Surrogate-model predictions for materials that may not exist:

With ML-r2SCAN with HSE06's shift, we obtain for amorphous Hf89Sc11 oxynitride with 29% N (remark: a learned potential made the glass; this method failed a lab check) an estimated Tauc gap of 3.7 eV. With ML-r2SCAN with HSE06's shift, we obtain for amorphous Zr48Fe42Ta10 oxide (remark: a learned potential made the glass; this method failed a lab check) an estimated Tauc gap of 4.3 eV. With ML-r2SCAN with HSE06's shift, we obtain for amorphous B58Al24Si10Mg8 oxide (remark: a learned potential made the glass; this method failed a lab check) an estimated Tauc gap of 7.2 eV. Calculations on amorphous Zr-Y-Si-O (cation ratio Zr:Y:Si = 49:36:15) with ML-r2SCAN with HSE06's shift (remark: a learned potential made the glass; this method failed a lab check) yield an estimated Tauc gap of 5.3 eV. Calculations on amorphous Ta46Si40Sc14 oxynitride with 50% N with ML-r2SCAN with HSE06's shift (remark: a learned potential made the glass; this method failed a lab check) yield an estimated Tauc gap of 3.5 eV. With ML-r2SCAN with HSE06's shift, we obtain for amorphous Zr-doped WO3 (23 cation % Zr) (remark: a learned potential made the glass; this method failed a lab check) an estimated Tauc gap of 4.1 eV. With ML-r2SCAN with HSE06's shift, we obtain for amorphous Al23.6Si15.7O48.6N12.1 (remark: a learned potential made the glass; this method failed a lab check) an estimated Tauc gap of 5.5 eV. With ML-r2SCAN with HSE06's shift, we obtain for amorphous Al-Si-Ti-O (cation ratio Al:Si:Ti = 55:40:5) (remark: a learned potential made the glass; this method failed a lab check) an estimated Tauc gap of 4.5 eV. Calculations on amorphous Hf73Mg27 oxide with ML-r2SCAN with HSE06's shift (remark: a learned potential made the glass; this method failed a lab check) yield an estimated Tauc gap of 5.6 eV. With ML-r2SCAN with HSE06's shift, we obtain for amorphous Hf37Zr33Sr30 oxynitride with 47% N (remark: a learned potential made the glass; this method failed a lab check) an estimated Tauc gap of 3.2 eV. With ML-r2SCAN with HSE06's shift, we obtain for amorphous Ca-doped TiO2 (12 cation % Ca) (remark: a learned potential made the glass; this method failed a lab check) an estimated Tauc gap of 4.1 eV. Calculations on amorphous Al-doped SnO2 (22 cation % Al) with ML-r2SCAN with HSE06's shift (remark: a learned potential made the glass; this method failed a lab check) yield an estimated Tauc gap of 2.5 eV. With ML-r2SCAN with HSE06's shift, we obtain for amorphous germanium-tellurium-selenium (13 at.% Ge, 33 at.% Te and 54 at.% Se) (remark: a learned potential made the glass; this method failed a lab check) an estimated Tauc gap of 1.0 eV. With ML-r2SCAN with HSE06's shift, we obtain for amorphous As38Te57S5 (remark: a learned potential made the glass; this method failed a lab check) an estimated Tauc gap of 0.7 eV. Calculations on amorphous Al24Zr12.2Si5.9O28.9N28.9 with ML-r2SCAN with HSE06's shift (remark: a learned potential made the glass; this method failed a lab check) yield an estimated Tauc gap of 3.7 eV. With ML-r2SCAN with HSE06's shift, we obtain for amorphous hafnium-germanium-selenium (27 at.% Hf, 8 at.% Ge and 65 at.% Se) (remark: a learned potential made the glass; this method failed a lab check) an estimated Tauc gap of 2.0 eV.